Estimates for ideal, clean interfaces

Crystal & Theory & Remark & Work of separation W$_{sep}$ [J/m2] \\
\hline
R-3m Y2C(0001) on Pm-3m YPt3(111) & ML-predicted r²SCAN+rVV10 & - & 3.28 \\
orthorhombic W$_{2}$C(111) covered by CsCl-type YbPd(110) & ML-predicted r²SCAN+rVV10 & - & 2.88 \\
cubic InAs(110) covered by cubic Fe(110) & ML-predicted r²SCAN+rVV10 & this method failed a lab check: work of separation & 2.12 \\
trigonal SrMg$_{2}$Sb$_{2}$(0001) covered by cubic SrCl$_{2}$(111) & ML-predicted r²SCAN+rVV10 & - & 0.58 \\
Pb(111)/B$_{2}$O$_{3}$(01$\bar{1}$1) (trigonal boria structure) interface & ML-predicted r²SCAN+rVV10 & this method failed a lab check: a work of adhesion's change between two substrates & 0.27 \\
W(110) on KMgF3(110) (cubic perovskite structure) & ML-predicted r²SCAN+rVV10 & this method failed a lab check: a work of adhesion's change between two substrates & 0.73 \\
cubic SrO(100) covered by rhombohedral Bi$_{3}$Se$_{4}$(0001) & ML-predicted r²SCAN+rVV10 & this method failed a lab check: work of separation & 0.32 \\
cubic CsPbBr$_{3}$(100) covered by monoclinic CoGe(001) & ML-predicted r²SCAN+rVV10 & this method failed a lab check: work of separation & 1.23 \\
P6/mmm BaAg5(11-21) on Cmcm InPO4(011) & ML-predicted r²SCAN+rVV10 & this method failed a lab check: work of separation & 1.54 \\
tetragonal Sn(110) covered by rock-salt ThP(100) & ML-predicted r²SCAN+rVV10 & - & 1.24 \\
cubic Si(110) covered by tetragonal Pd$_{4}$Se(100) & ML-predicted r²SCAN+rVV10 & this method failed a lab check: work of separation & 4.01 \\
Sr(111)/MoN(0001) (δ-MoN structure) interface & ML-predicted r²SCAN+rVV10 & this method has passed no lab check, and failed one on pairs that react & 2.76 \\
cubic NaF(100) covered by PbFCl-type BaHBr(001) & ML-predicted r²SCAN+rVV10 & - & 0.24 \\
α-W(100) covered by tetragonal MoSi$_{2}$(001) & ML-predicted r²SCAN+rVV10 & - & 5.96 \\
R-3c Ba3W2O9(01-12) on F-43m NbFeSb(110) & ML-predicted r²SCAN+rVV10 & - & 1.12 \\
cubic NbN(100) covered by α-Ti$_{3}$SiC$_{2}$(10$\bar{1}$2) & ML-predicted r²SCAN+rVV10 & - & 2.81 \\